compound	space group	functional	volume [Å³ per atom]
Ca11Mg9PdRh3	Cmmm	ML-r²SCAN	27
BaFeS6	P2_1	ML-r²SCAN	23
NiSiO3	P2/c	ML-r²SCAN	10
HfCoSi	Pnma	ML-r2SCAN+rVV10	14
ScVSbAs3O12	P-1	ML-r2SCAN+U	13
KLiPuO3	P2_1/m	ML-r²SCAN	15
Nb3SI7	P3m1	ML-r2SCAN+D4	31
Ti2MoC3	Pc	ML-r²SCAN	10.2
PtMg3O5	Pm	ML-r2SCAN+rVV10	10.1
W3MoSi4Se4	P2_12_12_1	ML-r2SCAN+rVV10	18
NaAgMgSiTe4	I-4	ML-r2SCAN+rVV10	32
ScZrCuAl	P4mm	ML-r²SCAN	18